# A fitted model's guesses for materials that may not exist (not calculations)

Crystal	Symmetry	Case	Functional	Remark	Result
Ta2MnCu	P4/mmm	-	ML-r2SCAN meta-GGA	-	net magnetic moment μ 0.00 μB per atom
Pd2GaSn4	R-3m	-	ML-r2SCAN+rVV10	-	D_calc 8.1 g/cm³
Ba3CaSb2O9	P-3m1	-	ML-r2SCAN meta-GGA	-	highest polar longitudinal optical phonon frequency 746 1/cm
Sr2SmSbO6	P2_1/c	-	ML-r2SCAN meta-GGA	-	vib. free energy (200 K) 42 meV per atom
Ba4MgIn2	P-31m	-	ML-r2SCAN meta-GGA	-	ρλ figure of merit along the worst transport axis 50 ×10⁻¹⁶ Ω m²
interface between Nb (110) and La2SiO5 (100)	-	-	ML-r2SCAN+rVV10	this method failed a lab check	work of adhesion Wad (at most 2γ_metal) 1.4 J/m²
WNSn	P3_212	-	ML-r2SCAN meta-GGA	-	bulk modulus of elasticity 140 GPa
Zn2HgBi6S12	Fd-3m	evaluated at temperature T = 300 K	ML-r2SCAN+rVV10	-	median heat-carrier lifetime 13 ps
Ag(O2)F	I4_1/amd	-	ML-r2SCAN shifted to the HSE06 gap	-	ordinary index no at 589 nm (E ⊥ c) 2.5
LaCr2HfS6	R3	-	ML-r2SCAN meta-GGA	-	elastic modulus c11 125 GPa
Y3Mo4Au2Si2	Immm	-	ML-r2SCAN meta-GGA	-	ρ × λ (best axis) 15 ×10⁻¹⁶ Ω m²
Y2IrH5	I4mm	-	ML-r2SCAN meta-GGA	-	E_form (SOC) -0.7 eV per atom
Ir2Ag	Fm-3m	-	ML-r2SCAN meta-GGA	-	Debye temperature (ΘD) 323 K
Nd4AsTe3	Cmmm	-	ML-r2SCAN meta-GGA	-	solar absorptance at zero transmittance 57 %
BaB12H12	P31c	-	ML-r2SCAN shifted to the HSE06 gap	-	η_max of an ideal 0.5 μm thick solar cell (direct transitions only) 0 %
Ag2Se4Zn	Cmmm	-	ML-r2SCAN meta-GGA	-	CIE L* 69